Estimated by a model fitted to DFT

1. Pnma TiSi(001) on Pa-3 PdSb2(110): ML-r2SCAN+rVV10 work of interfacial separation 1.99 J m-2